Read every value below as a machine-learned estimate of what the stated method would give, not as a calculation or measurement. Some random noise has been added.

With exchange and correlation described by ML-predicted HSE06, the E<sub>b</sub> for neutral defects (positive if bound) for Li on In's site next to interstitial Sc in CuAu-I ordered InGaAs2 (P-4m2, an ordered alloy) is 1.68 eV.
According to ML-predicted HSE06, the binding energy of the complex (> 0 is attractive) for neutral defects for vanadium on Si's site next to interstitial Pt in ZrSiO4 (I41/amd) equals 1.6 eV.
For Cl on O's site next to Te on O's site in wurtzite BeO (P63mc), ML-predicted HSE06 gives the binding energy (positive if they attract) (between neutral defects) as -0.85 eV.
Within the ML-predicted HSE06 approximation, the association energy (energy released on pairing) for neutral pair from neutral constituents for a vacancy of O next to Zn on N's site in Si2N2O (Cmc21) takes the value 3.1 eV.
What does ML-predicted HSE06 give for the complex binding energy for neutral pair from neutral constituents (energy cost of separating the pair) of a pair made of a manganese dopant on a cadmium site and a chlorine dopant on a tellurium site in zincblende cadmium telluride (No. 216)? 0.45 eV.
What does ML-predicted HSE06 give for the E_bind (isolated defects minus complex) for neutral defects of In on Si's site next to interstitial N in HfSiO4 (I41/amd)? about 2.3 eV.
The ML-predicted HSE06 number for the pair binding energy (neutral defects, > 0 is attractive) of the complex formed by a F atom occupying a Te lattice site and a Fe interstitial (F_Te–Fe_i) in cubic CdTe is about 1.1 eV.
